According to an ML model of a dielectric-dependent hybrid + SOC, β-Al1.25Ga0.75O3/β-Al1.5In0.5O3 on β-AlGaO3(010) (remark: this method failed a lab check) has a valence-band offset (first layer minus the second layer) of 0.15 eV.
At the ML model of a dielectric-dependent hybrid + SOC level, LaAl0.5In0.5O3/SrHf0.25Ti0.75O3 on KTaO3(001) (remark: this method failed a lab check) shows a valence-band offset (first layer minus the second layer) of -0.15 eV.
At the ML model of a dielectric-dependent hybrid + SOC level, the junction between La0.5Bi0.5Lu0.5Y0.5O3 and CaSnO3 on BaZrO3(001) (remark: this method failed a lab check) shows a valence-band offset (first layer minus the second layer) of 1.38 eV.
At the ML model of a dielectric-dependent hybrid + SOC level, the junction between BaTi0.5Ge0.5O3 and Sr0.5Pb0.5Hf0.25Ti0.75O3 on SrTiO3(001) (remark: this method failed a lab check) shows a valence-band offset (first layer minus the second layer) of -0.95 eV.
At the ML model of a dielectric-dependent hybrid + SOC level, the junction between PbZr0.5Sn0.5O3 and Ba0.5Pb0.5SnO3 on KNbO3(001) (remark: this method failed a lab check) shows a valence-band offset (first layer minus the second layer) of 0.56 eV.
According to an ML model of a dielectric-dependent hybrid + SOC, the junction between β-Al0.25In0.25Ga1.5O3 and β-(In0.25Ga0.75)2O3 on β-Lu2O3(001) (remark: this method failed a lab check) has a valence-band offset (first layer minus the second layer) of 0.01 eV.
At the ML model of a dielectric-dependent hybrid + SOC level, the junction between β-(In0.25Ga0.75)2O3 and β-(In0.125Ga0.875)2O3 on β-Al0.75In0.25GaO3(001) (remark: this method failed a lab check) shows a valence-band offset (first layer minus the second layer) of 0.12 eV.
At the ML model of a dielectric-dependent hybrid + SOC level, the junction between CaZr0.75Ti0.25O3 and LaGaO3 on LaAl0.75In0.25O3(001) (remark: this method failed a lab check) shows a valence-band offset (first layer minus the second layer) of -0.10 eV.
According to an ML model of a dielectric-dependent hybrid + SOC, the junction between La0.5Bi0.5ScO3 and La0.5Y0.5GaO3 on GdScO3(001) (remark: this method failed a lab check) has a valence-band offset (first layer minus the second layer) of 0.94 eV.
At the ML model of a dielectric-dependent hybrid + SOC level, the junction between CaZr0.5Sn0.5O3 and Ba0.5Pb0.5TiO3 on PbZr0.25Hf0.75O3(001) (remark: this method failed a lab check) shows a valence-band offset (first layer minus the second layer) of -1.39 eV.
At the ML model of a dielectric-dependent hybrid + SOC level, the junction between LaScO3 and SrSn0.5Ti0.5O3 on Na0.5Ag0.5SbO3(001) (remark: this method failed a lab check) shows a valence-band offset (first layer minus the second layer) of 0.45 eV.
According to an ML model of a dielectric-dependent hybrid + SOC, KNbO3/PbTiO3 on LaGaO3(001) (remark: this method failed a lab check) has a valence-band offset (first layer minus the second layer) of -1.18 eV.
At the ML model of a dielectric-dependent hybrid + SOC level, the junction between K0.5Ag0.5NbO3 and NaSbO3 on KTa0.5Sb0.5O3(001) (remark: this method failed a lab check) shows a valence-band offset (first layer minus the second layer) of 0.95 eV.
At the ML model of a dielectric-dependent hybrid + SOC level, the junction between β-Al0.5In0.5GaO3 and β-(Al0.25Ga0.75)2O3 on β-Al0.5Ga1.5O3(010) (remark: this method failed a lab check) shows a valence-band offset (first layer minus the second layer) of 0.19 eV.
According to an ML model of a dielectric-dependent hybrid + SOC, the junction between AgSbO3 and K0.5Ag0.5SbO3 on PbSnO3(001) (remark: this method failed a lab check) has a valence-band offset (first layer minus the second layer) of 0.19 eV.
According to an ML model of a dielectric-dependent hybrid + SOC, LaGaO3/Ba0.5Pb0.5TiO3 on PrScO3(001) (remark: this method failed a lab check) has a valence-band offset (first layer minus the second layer) of -0.79 eV.